Within ML-r2SCAN+rVV10, C12H12CrP2O6 (Cc) is found to have a maximum integrated spin magnetization within an atomic sphere of 2.3 Bohr magnetons.

Al₅Co₆Hf (Cmmm) was studied in ML-r2SCAN, where its Poisson ratio equals 0.22.